Estimates, from a fitted model

# ML-estimated stiffness coefficient C12 [GPa]; ML-estimated linear expansion coefficient [10⁻⁶/K]
Fe0.658Yb0.282O is 104 12
VAlO4 is 90 6.9
MnSCu2 (space group Fm-3m) is 75 17
PtNb is 107 7.8